Estimates, from a fitted model

# ML-estimated thermionic work function [eV]; ML-estimated Debye temperature θ_D [K]; ML-estimated bulk modulus B [GPa]; ML-estimated volume per atom [Å³]
ORu = 5.23 446 250 10.70
BaSe₃Te [P6₃/mmc] = 4.64 174 26 30.9
PbSe₂Sn [Pnma] = 4.60 174 38 27.4
SnTe₂ (tin ditelluride) = 5.13 153 29 31.5
Ba₃NaO = 2.53 122 13 43.7
AuBr₄Cs [P2₁/c] = 5.04 98.6 11 35.5
LaB₅.₇₄₂₈P₀.₁₁₇₂ = 2.86 743 170 10.42
InH₅CBr₃N₂ = 4.95 167 12 16.94
AlCsGe₂Si = 2.68 233 34 26.8
Cu₂GeSrTe₄ = 4.95 197 37 28.2
P₂STe₂ = 4.95 197 26 25.9
MgB6 = 4.12 1127 170 8.35
C₆CdK₃LiN₆ [P312] = 4.47 158 13 21.9
LaSb₃ = 4.09 207 51 29.5
Zr2SiK4 [P21/c] = 2.17 176 16 38.9
AgGe₄HoLa₄ = 3.06 257 67 25.9
La0.6Y0.4Ni5.86 = 4.08 371 140 13.69
Ti₅.₀₀₈Si₂.₃₅₂Ga₀.₁₂₈Al₀.₅₁₂ = 4.04 548 130 15.69
Ba₀.₅₇Sr₀.₄₃TiO₃ = 4.33 456 140 12.42
Fe₂N₂Rb = 2.46 333 64 16.02
La₀.₈Nd₀.₂B₅.₈₆ = 2.69 720 170 10.33
Au₀.₆Rh₀.₄ = 5.28 232 200 15.61
Ca₃MgO = 3.04 367 44 24.7
Fe₄.₇₅Mn₀.₂₅Si₃ [P6₃/mcm] = 4.54 495 190 11.76
Ti₀.₆Zr₀.₄B₂ [P6/mmm] = 4.37 1062 240 9.20
CaS₂Sn = 4.21 283 49 24.0
Si₀.₉₉₅₈S₀.₀₀₄₂ = 4.85 620 90 20.2
Cs₉F₂₈Fe₆NZr = 3.97 220 29 18.27
CsI₆RbTe = 4.85 103 12 44.3
Cs₂O₅ = 4.26 143 16 22.8
Co0.8Ni0.2 = 4.74 454 190 11.07
Nd₀.₆Gd₀.₄B₆.₂ = 3.07 668 170 9.92